Learned estimates of DFT results for possibly hypothetical materials.

Q: What does ML-r2SCAN+rVV10 give for AgSiS(SH)3 [R-3, rhombohedral]?
A: The ε_s is 6.44.

Q: What does ML-r2SCAN give for Ti3InRuO11 [Pmm2]?
A: The ε_s is 97.

Q: What does ML-r2SCANh give for Li4Ca3Ge2N6 [C2/m, monoclinic]?
A: The ε_s is 19.5.

Q: What does ML-PBEsol+U give for Cu5TaO6 [C2/c]?
A: The ε_s is 15.4.

Task: estimate the ML-r2SCAN result for Ca2HgAs2 [Cmc2_1, orthorhombic].
Answer: ε_s 21.4

Q: What does ML-r2SCAN and r2SCAN+rVV10 give for Ba6CaCd2As6 [P1]?
A: The ε_s is 20.0.

Task: estimate the ML-r2SCAN result for MgHf2O5 [Cmcm, orthorhombic].
Answer: ε_s 12.1

Task: estimate the ML-r2SCANh result for LaCdAsO [P4/nmm, tetragonal].
Answer: ε_s 24.8

Q: What does ML-r2SCAN and r2SCAN+rVV10 give for Zn16Hg8Te21Se3 [C2/c, monoclinic]?
A: The ε_s is 14.1.

Q: What does ML-r2SCAN give for Hg4ZnS5 [R3m, rhombohedral]?
A: The ε_s is 20.0.

Task: estimate the ML-r2SCAN result for In7AsP6 [Cmc2_1, orthorhombic].
Answer: ε_s 12.7

Task: estimate the ML-r2SCAN and HSE06 result for HBa2Fe2N3 [P1].
Answer: ε_s 18.2

Task: estimate the ML-r2SCAN and HSE06 result for Na10Hf2Nb3F30 [P-3m1, trigonal].
Answer: ε_s 7.6

Task: estimate the ML-r2SCAN+U, with HSE06's ε∞ result for MgHfTeO6 [P-31c, trigonal].
Answer: ε_s 13.5

Q: What does ML-r2SCAN and r2SCAN+rVV10 give for Sr3BaS4 [Cmmm, orthorhombic]?
A: The ε_s is 11.2.

Q: What does ML-r2SCAN+U+rVV10 give for Zr2VAs3O14 [C2, monoclinic]?
A: The ε_s is 11.1.

Task: estimate the ML-PBE0 result for Cd2V2O7 [Pnnm, orthorhombic].
Answer: ε_s 10.2

Task: estimate the ML-r2SCAN+rVV10 result for Cs2Ca4I5Cl5 [Cmmm, orthorhombic].
Answer: ε_s 6.6

Task: estimate the ML-r2SCAN+rVV10 and HSE06 result for MnSnS4 [C2/m, monoclinic].
Answer: ε_s 16.9

Task: estimate the ML-r2SCAN result for BaYBSe4 [P21/m].
Answer: ε_s 15.6

Q: What does ML-r2SCAN give for Na2PbCaI6 [P21]?
A: The ε_s is 9.6.

Q: What does ML-r2SCAN+U and HSE06 give for RbBaTlNiO4 [P-1, triclinic]?
A: The ε_s is 13.1.

Task: estimate the ML-r2SCAN and r2SCAN+rVV10 result for Be2Ga2SbTe2As3 [P222_1, orthorhombic].
Answer: ε_s 13.1

Q: What does ML-r2SCAN and r2SCAN+rVV10 give for H4BN [Cm, monoclinic]?
A: The ε_s is 3.84.

Task: estimate the ML-r2SCAN+U and HSE06 result for Rb2PtO2 [Immm].
Answer: ε_s 8.3

Q: What does ML-HSEsol give for Rb2AgTaS4 [Fddd, orthorhombic]?
A: The ε_s is 6.6.

Task: estimate the ML-r2SCANh result for TcNbWO5N [Cc, monoclinic].
Answer: ε_s 27.3

Q: What does ML-r2SCAN+U and HSE06 give for SrGd2Co2O7 [P2_12_12_1, orthorhombic]?
A: The ε_s is 19.9.

Q: What does ML-r2SCANh give for BaMg2Sn2GeSe8 [P-1, triclinic]?
A: The ε_s is 13.8.

Task: estimate the ML-r2SCAN result for V2Te2O9 [Fdd2, orthorhombic].
Answer: ε_s 19.6

Task: estimate the ML-r2SCAN+U and HSE06 result for As2O3 [P21/c].
Answer: ε_s 7.0

Task: estimate the ML-r2SCAN+U and HSE06 result for Sr3MnTe2O9 [P21/c].
Answer: ε_s 17.7